These calculated values have been blurred a little, so none is exact.

According to approximate r2SCAN+rVV10 with HSE06 band edges, the electron barrier from the substrate into the film for P21/m HfSe3(001) on Fm-3m GeTe(110) equals about -0.2 eV.
When tetragonal Cu<sub>2</sub>WS<sub>4</sub>(001) deposited on tetragonal NiSi<sub>3</sub>P<sub>4</sub>(100) is treated with approximate r2SCAN+rVV10 with HSE06 band edges, the electron barrier from the substrate into the film is about 0.73 eV.
The short answer is that the approximate r2SCAN+rVV10 with HSE06 band edges electron barrier from the substrate into the film for R-3c IrF3(11-20) on P42/mnm TiO2(100) is about 0.96 eV.
For trigonal Si<sub>3</sub>N<sub>4</sub>(10-10) deposited on monoclinic Ga<sub>2</sub>O<sub>3</sub>(100), we find the approximate r2SCAN+rVV10 with HSE06 band edges electron barrier from the substrate into the film to be 3.6 eV.
Applied to Cmc21 Cs2Se3(010) on F-43m GaAs(100), approximate r2SCAN+rVV10 with HSE06 band edges gives the electron barrier from the substrate into the film as about -0.8 eV.
The short answer is that the approximate r2SCAN+rVV10 with HSE06 band edges electron barrier from the substrate into the film for rock-salt KI(100) deposited on cubic RbGeI<sub>3</sub>(110) is 2.90 eV.
Question: For cubic FeS<sub>2</sub>(100) deposited on tetragonal Ca<sub>2</sub>ZnN<sub>2</sub>(001), what is the electron barrier from the substrate into the film in approximate r2SCAN+rVV10 with HSE06 band edges? Answer: -1.51 eV.
The entry for hexagonal BN(0001) deposited on hexagonal Si<sub>3</sub>N<sub>4</sub>(10-10) records the approximate r2SCAN+rVV10 with HSE06 band edges electron barrier from the substrate into the film as -0.99 eV.
Evaluating the electron barrier from the substrate into the film for cubic CsCl(110) deposited on trigonal BeF<sub>2</sub>(10-11) with approximate r2SCAN+rVV10 with HSE06 band edges gives 0.79 eV.
Applied to orthorhombic Cs<sub>2</sub>Se<sub>3</sub>(110) deposited on orthorhombic Na<sub>2</sub>PtO<sub>2</sub>(011), approximate r2SCAN+rVV10 with HSE06 band edges gives the electron barrier from the substrate into the film as about -2.17 eV.
Modelling cubic BAs(110) deposited on orthorhombic BiInO<sub>3</sub>(010) with approximate r2SCAN+rVV10 with HSE06 band edges, one finds that the electron barrier from the substrate into the film is 0.18 eV.
Within the approximate r2SCAN+rVV10 with HSE06 band edges approximation, the electron barrier from the substrate into the film for a film of orthorhombic Ag₂BaSnSe₄(010) on monoclinic As₂Te₃(001) takes the value -0.12 eV.
In approximate r2SCAN+rVV10 with HSE06 band edges, the electron barrier from the substrate into the film associated with Pbca HfO2(010) on Cmcm Gd3NbO7(010) (remark: 4f levels left out) is about -0.97 eV.
For hexagonal AlN(11-20) deposited on trigonal La<sub>2</sub>O<sub>3</sub>(01-11), the electron barrier from the substrate into the film at the approximate r2SCAN+rVV10 with HSE06 band edges level of theory is about 1.21 eV.
Within the approximate r2SCAN+rVV10 with HSE06 band edges approximation, the electron barrier from the substrate into the film for cubic ZrO<sub>2</sub>(110) deposited on rhombohedral RhF<sub>3</sub>(10-14) takes the value about 1.71 eV.
The electron barrier from the substrate into the film for monoclinic Sr<sub>2</sub>B<sub>2</sub>O<sub>5</sub>(001) deposited on cubic La<sub>2</sub>Hf<sub>2</sub>O<sub>7</sub>(110), according to approximate r2SCAN+rVV10 with HSE06 band edges, is about 0.41 eV.
Here the electron barrier from the substrate into the film for C2/m In2Ge2O7(010) on C2/c MgGeO3(110) is given by approximate r2SCAN+rVV10 with HSE06 band edges as -0.15 eV.
For cubic SrTiO<sub>3</sub>(110) deposited on orthorhombic CsS(011), we find the approximate r2SCAN+rVV10 with HSE06 band edges electron barrier from the substrate into the film to be -1.59 eV.
